formula; theory; n-type barrier height [eV]
Nb (110)/LiGaO2 (100) interface; ML-r2SCAN+rVV10 with HSE06 band edges; 0.9
Fe(110) on SnO2(100) (rutile structure); ML-r2SCAN+rVV10 with HSE06 band edges; -0.4
CuAu (101)/Ca-ended CaTiO3 (010) interface; ML-r2SCAN+rVV10 with HSE06 band edges; 1.5
Co (0001)/baddeleyite-type HfO2 (−111) interface; ML-r2SCAN+rVV10 with HSE06 band edges; 2.1
Ru (0001)/Sb2O3 (100) interface; ML-r2SCAN+rVV10 with HSE06 band edges; 1.2
RuAl (110)/ZrSiO4 (100) interface; ML-r2SCAN+rVV10 with HSE06 band edges; 2.1
TiAl (101)/CaF2 (110) interface; ML-r2SCAN+rVV10 with HSE06 band edges; 3.0
Pt3Sn (111)/corundum-type Al2O3 (11−20) interface; ML-r2SCAN+rVV10 with HSE06 band edges; 3.7